Within ML-r2SCAN, the GaAlBN₃ (100) surface (Pmm2, no. 25) (from the bulk band edges) is found to have an ionization energy of 5.75 eV.
the Pb₂La₂O₇ (100) surface (Cmc2₁, no. 36) (from the bulk band edges) was studied in ML-r2SCAN, where its ionization energy equals 5.47 eV.